ML-r2SCAN+rVV10 predicts that Cs3K2Na4Te4As3 (Cc) has an electron effective mass m* of 0.48 m₀.
ML-r²SCAN predicts that monoclinic Sr3AgNb2O9 (C2/m, #12) has an electron effective mass m* of 1.86 m₀.
ML-r2SCAN+U predicts that CsFe(CO3)2 (R-3) has an electron effective mass m* of 6.3 m₀.
ML-r2SCAN+rVV10 gives tetragonal Cs4ZrTe4 (I-42m, #121) an electron effective mass m* of 1.57 m₀.